Values estimated by a neural network for materials that may not exist (not simulated directly):

With ML-HSE06 hybrid DFT, we obtain for amorphous B61Ti26Sc13 oxynitride with 12% N (remark: a learned potential made the glass) an estimated gap with tail states of 3.58 eV. With ML-HSE06 hybrid DFT, we obtain for amorphous Si<sub>0.79</sub>Al<sub>0.16</sub>Y<sub>0.05</sub>O<sub>0.95</sub>N<sub>0.63</sub> (remark: a learned potential made the glass) an estimated gap with tail states of 4.53 eV. Calculations on amorphous Mg39Al32Si23Ti6 oxide with ML-HSE06 hybrid DFT (remark: a learned potential made the glass) yield an estimated gap with tail states of 4.84 eV. With ML-r2SCAN meta-GGA, we obtain for amorphous Mg55Sb36Sc9 oxide (remark: a learned potential made the glass) an estimated gap with tail states of 3.12 eV.